# Learned estimates of DFT results for materials that may not exist (not first-principles results)

crystal; symmetry; method; remark; result
Cs2RbPdS2; Pnnm; ML-r2SCAN+rVV10; -; effective hole mass 4 m_e
amorphous Sn39Sb15Se46; -; ML-r2SCAN+rVV10; a learned potential made the glass; energy of formation ΔEf -0.2 eV atom⁻¹
amorphous SiO2/HfO2 with a mixed-oxide dipole layer (50% Ba, 50% In); -; ML-DFT-r2SCAN; "a learned potential made the glass; this method failed a lab check; the HfO2 is largely crystalline"; Vth shift -0.91 V
CdxMg1−xTe (x = 0.125)/Hg0.1875Cd0.8125S0.4375Te0.5625 (substrate: Cd0.3125Mg0.6875S0.1875Te0.8125(001)); -; ML-HSE06+SOC; this method failed a lab check; CBO (Hg0.1875Cd0.8125S0.4375Te0.5625 relative to Cd0.125Mg0.875Te) -1.5 eV